Machine-learning estimates, not calculations

1. ZnTe, Fe(i) with charge +1, zinc-blende: estimated HSE06 activation energy for migration 0.45 eV
2. diamond-cubic Ge, Li_i defect and an extra O atom between lattice sites on neighbouring sites: ML-HSE06 binding energy for E_F pinned at mid-gap 0.38 eV
3. monoclinic ZrO2, F at an interstitial site paired with a single Ba atom replacing Zr at nearest-neighbour distance: ML-HSE06 (remark: shallow levels aren't counted) energy of the -1/-3 transition above the valence band top 2.28 eV
4. diamond cubic Si (space group Fd-3m), single O interstitial and the Pd_Si substitutional defect on neighbouring sites: ML-estimated HSE06 binding energy with pair and constituents neutral 0.57 eV
5. rutile SnO2, Nb_int^+3: ML-predicted r2SCAN migration enthalpy 1.49 eV
6. α-quartz SiO2, substitutional Ge on the Si sublattice next to an extra, interstitial Cu atom: ML-predicted HSE06 binding energy (positive if they attract) (Fermi level at the valence band's top) 0.04 eV
7. LiTaO3 (space group R3c), Te(O) diffusing via V(O), q = +2, rhombohedral: ML-estimated r2SCAN migration barrier 2.77 eV
8. alpha-SnO (space group P4/nmm), fluorine replacing an oxygen atom beside a B_Sn substitution: ML-HSE06 binding energy at E_F = mid-gap 0.41 eV
9. Al2O3 (space group C2/m), vacancy-mediated Te_O (V_O partner) in the +1 charge state, θ-phase: ML-predicted r2SCAN activation energy for migration 3.58 eV
10. 2H-WSe2, Cd on W's site next to a vacancy of W: ML-predicted HSE06 binding energy associated with Cd_W(-2) + v_W(-1) → Cd_W–v_W(-3) 0.49 eV
11. HfO2, C_O–V_O pair [+2], polar orthorhombic: estimated r2SCAN rate-limiting migration barrier 1.44 eV
12. CuAu-I ordered InGaAs2 (space group P-4m2), 1NN complex of Y on the Ga sublattice with a vacancy left by a missing In atom, an ordered alloy: ML-HSE06 binding energy (Fermi level at the valence band's top) 0.52 eV